β-Ga2O3/β-Al0.75In0.5Ga0.75O3, coherently strained to (001)-oriented β-Al0.25In0.25Ga1.5O3 was studied in an ML model of a dielectric-dependent hybrid with spin–orbit coupling (remark: this method failed a lab check), where its valence band step from β-Al0.75In0.5Ga0.75O3 to β-Ga2O3 equals -0.05 eV.
NaNbO3/La0.5Bi0.5Al0.25Sc0.75O3, coherently strained to (001)-oriented SrTiO3 was studied in an ML model of a dielectric-dependent hybrid with spin–orbit coupling (remark: this method failed a lab check), where its valence band step from La0.5Bi0.5Al0.25Sc0.75O3 to NaNbO3 equals -0.89 eV.
Within an ML model of a dielectric-dependent hybrid with spin–orbit coupling, Ag0.5K0.5NbO3/LaScO3, coherently strained to (001)-oriented PrScO3 (remark: this method failed a lab check) is found to have a valence band step from LaScO3 to K0.5Ag0.5NbO3 of 0.44 eV.
β-In0.25Ga1.75O3/β-Al0.75Ga1.25O3 on β-Al0.25Ga1.75O3(001) was studied in an ML model of a dielectric-dependent hybrid with spin–orbit coupling (remark: this method failed a lab check), where its valence band step from β-Al0.75Ga1.25O3 to β-In0.25Ga1.75O3 equals 0.06 eV.
Within an ML model of a dielectric-dependent hybrid with spin–orbit coupling, YGaO3/BaTiO3, coherently strained to (001)-oriented CaZrO3 (remark: this method failed a lab check) is found to have a valence band step from BaTiO3 to YGaO3 of -0.38 eV.
β-AlGaO3/β-Ga2O3, coherently strained to (010)-oriented β-Al1.5In0.5O3 was studied in an ML model of a dielectric-dependent hybrid with spin–orbit coupling (remark: this method failed a lab check), where its valence band step from β-Ga2O3 to β-AlGaO3 equals -0.01 eV.
Within an ML model of a dielectric-dependent hybrid with spin–orbit coupling, KTaO3/LaAl0.25Sc0.75O3 on Ba0.5Ca0.5SnO3(001) (remark: this method failed a lab check) is found to have a valence band step from LaAl0.25Sc0.75O3 to KTaO3 of -0.01 eV.
Within an ML model of a dielectric-dependent hybrid with spin–orbit coupling, β-AlGa0.5In0.5O3/β-In0.5Al1.5O3, coherently strained to (−201)-oriented β-Al1.25In0.25Ga0.5O3 (remark: this method failed a lab check) is found to have a valence band step from β-Al1.5In0.5O3 to β-AlIn0.5Ga0.5O3 of 0.29 eV.
PbTi0.25Zr0.75O3/SrSn0.25Hf0.75O3, coherently strained to (001)-oriented SrSnO3 was studied in an ML model of a dielectric-dependent hybrid with spin–orbit coupling (remark: this method failed a lab check), where its valence band step from SrHf0.75Sn0.25O3 to PbZr0.75Ti0.25O3 equals 1.45 eV.
Sr0.5Ba0.5TiO3/SrHfO3, coherently strained to (001)-oriented KTaO3 was studied in an ML model of a dielectric-dependent hybrid with spin–orbit coupling (remark: this method failed a lab check), where its valence band step from SrHfO3 to Ba0.5Sr0.5TiO3 equals 0.79 eV.
Within an ML model of a dielectric-dependent hybrid with spin–orbit coupling, β-Ga1.75In0.25O3/β-Al0.25In0.25Ga1.5O3, coherently strained to (−201)-oriented β-Al0.25Ga1.75O3 (remark: this method failed a lab check) is found to have a valence band step from β-Al0.25In0.25Ga1.5O3 to β-In0.25Ga1.75O3 of 0.01 eV.
BiScO3/Ca0.5Sr0.5TiO3, coherently strained to (001)-oriented Ba0.5Pb0.5TiO3 was studied in an ML model of a dielectric-dependent hybrid with spin–orbit coupling (remark: this method failed a lab check), where its valence band step from Sr0.5Ca0.5TiO3 to BiScO3 equals 0.68 eV.